Please note that all values here are machine-learned estimates of the indicated method's results, not actual calculations or measurements. Some random noise has been added.

The short answer is that the ML-predicted DFT-HSE06 binding energy (positive if they attract) (between neutral defects) for a defect pair of an arsenic-for-lanthanum substitution and copper in an interstitial position in A-La₂O₃ is 1.9 eV.
Here the binding energy (neutral pair from neutral constituents, > 0 is attractive) for the Pd-Ta pair (Pd_Ge–Taᵢ) in diamond-cubic Ge (No. 227) is given by ML-predicted DFT-HSE06 as 2.3 eV.
In the case of a complex of Mn at an interstitial site and Na at an interstitial site in zinc-blende Si$_{0.5}$Ge$_{0.5}$ (ordered alloy), the binding energy (positive if they attract) (between neutral defects) from ML-predicted DFT-HSE06 is 0.9 eV.
We report the ML-predicted DFT-HSE06 neutral-state binding energy for the centre in 1L MoSe2 resulting from the capture of the hydrogen adatom by a vacancy on the Se sublattice as about 2.6 eV.
According to ML-predicted DFT-HSE06, the association energy (neutral pair from neutral constituents, energy cost of separating the pair) for the Ag_i-La_Ge associate in zinc-blende Si0.5Ge0.5 (modeled as an ordered alloy) equals about 2.8 eV.
